- Ti₂Co (I4/mmm), Ti vacancy hopping, path: the easiest: ML-r2SCAN on a learned potential's paths diffusion barrier 0.7 eV
- Sn₀.₆₉W₀.₁₆Mg₀.₁₅O₂.₀₁ glass: ML-r2SCAN with HSE06's shift (remark: a learned potential made the glass; this method failed a lab check) predicted optical band gap Eg from the Tauc plot 3.3 eV
- (112)-oriented LaSiBi surface (P4/nmm): ML-r2SCAN+rVV10 electron work function 3.6 eV
- FeAlK (Cmcm): ML-r2SCAN+rVV10 shear modulus 12 GPa